Learned estimates of DFT results for known or invented materials (not first-principles results):

ML-r2SCAN run on trigonal YGaTeO6 (space group P-31c) finished: high-frequency dielectric constant ε_∞ = 3.65
ML-r2SCAN run on monoclinic Mn2Co (space group C2/m) finished: plasma frequency ω_p = 2.56 eV